Properties predicted by machine learning:

When the (11-21) surface of Hf6NiBi2 [#189] is calculated with ML-r²SCAN, the surface energy per unit area is 1.6 J m⁻².
We ran ML-r2SCAN+rVV10 on HfP2S6 [#43] (remark: without LO-TO splitting) and found that its highest-frequency Γ mode without LO–TO splitting is 633 1/cm.
We ran ML-HSE06 on a missing arsenic atom in Li3As11 [#8] (remark: further charges may be stable) and found that its acceptor ionization energy (1-/0) is 0.5 eV.
When Dy3Y2Ti4VSe15 [#12] is calculated with ML-r²SCAN, the plasma frequency ωp is 0.7 eV.
We ran ML-r2SCAN+rVV10 with HSE06 band edges on a mercury antisite on the selenium site in HgSe [#62] (remark: further charges may be stable) and found that its acceptor ionization energy (1-/0) is 1.1 eV.
We ran ML-r²SCAN on the (201) surface of ordered K0.75Li0.25Sn [#62] and found that its surface energy per unit area is 0.3 J m⁻².
When ML MoSi2N4 supported on As(01-12) is calculated with ML-r2SCAN+rVV10 with HSE06 band edges (remark: this method failed a lab check), the n-SBH is 0.8 eV.
When LiTlBr4 [#14] is calculated with ML-r2SCAN+rVV10, the predicted energy band gap is 1.9 eV.
When the In0.0625Al0.9375As0.3125Sb0.6875/Zn0.9375Cd0.0625Te interface on a (001) GaSb substrate is calculated with ML-HSE06 + SOC (remark: this method failed a lab check), the conduction band discontinuity ΔEc (positive if higher in Zn0.9375Cd0.0625Te) is 0.2 eV.
When the (110) surface of K3AsO4 [#198] is calculated with ML-r2SCAN+rVV10, the surface energy per unit area is 0.5 J m⁻².
When LaAsS3 [#14] is calculated with ML-r2SCAN and r2SCAN+rVV10, the electronic part of the relative permittivity (εel) is 6.7.
We ran ML-HSE06 + SOC on In0.125Al0.625Ga0.25As0.4375P0.5625/InP on GaSb(110) (remark: this method failed a lab check) and found that its valence band discontinuity ΔEv (positive if higher in In0.125Al0.625Ga0.25As0.4375P0.5625) is 0.1 eV.
When Zr9V4S [#63] is calculated with ML-r²SCAN (remark: without LO-TO splitting), the highest-frequency Γ mode without LO–TO splitting is 301 1/cm.
When the (10-14) surface of NdGaO3 [#167] (from the bulk band edges) is calculated with ML-r²SCAN (remark: 4f levels left out), the E_vac − E_VBM is 7.0 eV.
We ran an ML model of the study of a defect (r2SCAN+rVV10, against HSE06's band edges) on interstitial hydrogen in ordered Mg0.25Hg0.75Se [#215] (remark: further charges may be stable) and found that its defect formation energy at mid-gap under the most favorable growth conditions is 0.8 eV.
We ran ML-r2SCAN+rVV10 on non-crystalline Se19Si12Te69 (remark: a learned potential made the glass) and found that its Young's modulus of elasticity is 17 GPa.